Approximate values from a learned model for materials that may not exist (not first-principles results):

Ca2Ta2O7 in P-1, (100) surface, from the bulk band edges / ML-HSE06 / ionization potential: 7.58 eV